In place of calculations or measurements, all entries below give a machine-learned model's estimate of what the named method would yield. Some random noise has been added.

Note on a pair made of nitrogen at an interstitial site and an oxygen-on-silicon substitution in zinc-blende SiGe (ordered arrangement of the alloy atoms): association energy for neutral defects (positive = bound) with ML-estimated HSE06 is about 1.8 eV.
The dopant segregation energy (best interface site relative to the semiconductor interior, negative if the interface is preferred) that ML-estimated r2SCAN assigns to an interstitial zinc atom placed at the WSi2-on-Si(100) interface (remark: an idealized interface) is about -2.4 eV.
With exchange and correlation described by ML-estimated r2SCAN, the interfacial work of separation for a film of Cu(111) on TeO2(101) (paratellurite structure) with 10.4 sulfur atoms per square nanometre at the interface (remark: not checked against measurements) is about 0.05 J m-2.
For a C–Mn defect pair (C_Ga–Mn_i) in beta-gallia, the E_bind (positive if bound) for neutral pair from neutral constituents expected from ML-estimated HSE06 is about 2.6 eV.
In the case of an overlayer of Mo(110) on ScPO4(100) (zircon structure) with 1/3 ML of titanium at the buried interface (remark: this method failed a lab check: a work of adhesion's change between two substrates), the relaxed separation work from ML-estimated r2SCAN+rVV10 is 1.55 J m-2.
Entry for an interface between a-Nb0.9Ti0.1O2.45 and SiGe(100) containing interstitial carbon (remark: an idealized interface; a learned potential made the glass): ML-estimated r2SCAN dopant segregation energy = about -2.1 eV.
The ML-estimated r2SCAN functional places the separation energy per unit area (after relaxation, impurity kept on the side that minimizes the energy) for Cu(001) on HfO2(-111) (baddeleyite structure) with 6.9 atoms of zirconium per square nanometre between them (remark: not checked against measurements) at 1.8 J m-2.
For silicon occupying one S site next to substitutional oxygen on the S site in monolayer MoS2, ML-estimated HSE06 gives the pair stabilization energy (energy saved by combining two neutral defects into a neutral complex) as about 0.2 eV.
